Surrogate-model predictions

Q: What does surrogate r2SCAN+rVV10 give for P63/mmc Ti2InN(0001) on Pbcn Mo2C(111)?
A: The work of separation is 4.46 J/m².

Q: What does surrogate r2SCAN+rVV10 give for SnO2(101) (P42/mnm) covered by InGaP2(100) (P-4m2) [zincblende (110)]?
A: The work of separation is 1.21 J/m².

Task: estimate the surrogate r2SCAN+rVV10 result for LaOF(101) (P4/nmm) covered by CuAl2(110) (I4/mcm) (remark: this method failed a lab check: work of separation).
Answer: work of separation 1.23 J/m²

Task: estimate the surrogate r2SCAN+rVV10 result for R-3m NiCl2(0001) on P-43m Cu3VS4(110).
Answer: work of separation 0.27 J/m²

Task: estimate the surrogate r2SCAN+rVV10 result for Rb2O(100) (Fm-3m) covered by Mo3Ga(100) (Pm-3n) (remark: this method failed a lab check: work of separation).
Answer: work of separation 0.84 J/m²

Task: estimate the surrogate r2SCAN+rVV10 result for ZrOS(110) (P213) covered by Si3N4(10-10) (P31c).
Answer: work of separation 2.33 J/m²

Q: What does surrogate r2SCAN+rVV10 give for Fm-3m TaC(100) on R-3m AgInO2(01-12) (remark: this method failed a lab check: work of separation)?
A: The work of separation is 2.14 J/m².

Task: estimate the surrogate r2SCAN+rVV10 result for V3Ge(111) (Pm-3n) covered by Ag3Sn(100) (Pmmn).
Answer: work of separation 2.71 J/m²

Q: What does surrogate r2SCAN+rVV10 give for P6/mmm YB2(11-20) on Fd-3m Si(110) (remark: this method failed a lab check: work of separation)?
A: The work of separation is 3.23 J/m².

Q: What does surrogate r2SCAN+rVV10 give for Cmcm ZrSi(001) on Pm-3m PrMg(100)?
A: The work of separation is 2.04 J/m².

Task: estimate the surrogate r2SCAN+rVV10 result for Pd(110) (Fm-3m) covered by Ta2Se3(10-1) (P21/m).
Answer: work of separation 1.71 J/m²

Q: What does surrogate r2SCAN+rVV10 give for TaNi2(112) (I4/mmm) covered by Co(0001) (P63/mmc)?
A: The work of separation is 4.19 J/m².